Estimates for ideal, clean interfaces

Q: What does estimated r²SCAN+rVV10 give for Cmcm LaRh(010) on P6/mmm YCu5(10-10)?
A: The work of separation is 1.97 J/m².

Q: What does estimated r²SCAN+rVV10 give for cubic InAs (110) covered by rhombohedral Bi₂Te₂Se (0001)?
A: The work of separation is 0.22 J/m².

Q: What does estimated r²SCAN+rVV10 give for rhombohedral RbYS₂ (0001) covered by tetragonal CuInSe₂ (101)?
A: The work of separation is 0.27 J/m².

Task: estimate the estimated r²SCAN+rVV10 result for Pm-3n Nb3Sn(100) on C2/m Ni3Sn4(20-1).
Answer: work of separation 3.19 J/m²